Estimates, from a fitted model

Columns: ML-estimated fundamental gap [eV]; ML-estimated Hill shear modulus [GPa]
monoclinic In2S0.15Se2.85 [No. 9] | 1.73 14.2
Mn2VO3(AsO4) | 2.22 35.2
As3Cs4ErS17Sn3 | 2.25 11.5
Zn7GeP6 | 1.33 44.9
Y(AgTe)3 | 0.63 16.7
LiGaS6P2 | 3.10 14.6
SnSb6Se10 | 0.83 18.5
Cs2SeBr6 | 2.19 7.1
orthorhombic Al4Cl2O9 [No. 61] | 6.42 42.4
Ba0.8Zn0.2Se | 2.84 21.9
Na2Al2InAgS6 | 2.84 15.1
Sr6Co4B14O33 | 2.98 41.7
SrBe0.05Zn1.95Sb2 | 0.24 18.3
Ti0.99Te0.01S3 | 1.00 26.3
Hg0.24Ni2.76P2O8 | 4.14 59
TbAgBr4 | 3.74 9.3
Rb4Ni4P19 | 0.77 24.9
Pr3S8Ge2Cl | 2.63 24.3
Sr3.99Eu0.01Rh14O25 | 0.95 69
RuSe0.6S1.35 | 1.22 119
Tl2Ge(AuO2)2 | 2.32 12.6
Sn2SbS1.58Se0.42I3 | 1.55 10.2
V2Ga6SnH4O18 | 3.30 47.8
Hf0.95Zr0.05S2 | 1.91 26.9